Sr2MnS3F2 (Pnma) was studied in ML-r²SCAN, where its log moment slope with log volume equals 0.3.
NaCaFe$_2$Po$_4$O$_{12}$ (P1) was studied in ML-r²SCAN+U shifted to the HSE06 gap, where its estimated onset above band gap equals 0.24 eV.
RuNi2InO6 (R3) was studied in ML-r²SCAN+U, where its mean phonon frequency equals 357 cm-1.
Within ML-r²SCAN+rVV10, Na$_6$Y$_3$Th$_2$Sc$_3$Te$_{16}$ (R3) is found to have an estimated least direct gap of 1.6 eV.
Within ML-r²SCAN+U shifted to the HSE06 gap, Ba$_2$SrYCo$_8$O$_{14}$ (P1) is found to have an efficiency of an ideal solar cell 0.5 μm thick by direct absorption of 17 %.
Within ML-r²SCAN, Ti$_2$PdNiAs$_2$ (R3m) is found to have a hole mass (along c) of 1.7 m_e.
Within ML-r²SCAN with spin–orbit coupling, iridium disulphide (P$\bar{1}$) is found to have a valence spin splitting coefficient α of 0.000 eV Å.
Within ML-r²SCAN+rVV10, C16H11AgN4O3 (P-1) is found to have a transverse sound speed of 1.8 km/s.
Within ML-r²SCAN+rVV10, ordered Hg$_{0.5}$Mg$_{0.5}$Te (P3m1) is found to have a transverse sound speed of 1.5 km/s.
Within ML-r²SCAN, Zr$_4$FAu (I422) is found to have a least unscreened plasma energy over polarisations of 2.1 eV.
Within ML-r²SCAN with HSE06 band edges, La$_\text{Ca}$ in ordered Sr$_{0.75}$Ca$_{0.25}$S (Cmmm) (optimal growth conditions for forming the defect) (remark: further charges may be stable) is found to have a formation energy with Fermi level at valence band top (charge 0) of 0.5 eV.
Within ML-r²SCAN+rVV10, Cmcm YGe3(010) on Fm-3m NbN(100), fit 2 is found to have a contact potential of 0.8 eV.
Al2Te2S (C2/m) was studied in ML-r²SCAN+rVV10 shifted to the HSE06 gap, where its refractive index at 589 nm equals 2.8.
CsKPtH$_2$ (R3m) (at T = 300 K) was studied in ML-r²SCAN, where its frequency below which heat is carried (90%) equals 68 cm-1.
MgSn2P2 (P63/mmc) was studied in ML-r²SCAN, where its strongest infrared line's intensity equals 1696 km/mol.
Within ML-r²SCAN, Sr$_6$Nb$_8$Sn$_{13}$Pb$_{13}$ (Pm$\bar{3}$n) is found to have a mean sound speed of 2.3 km/s.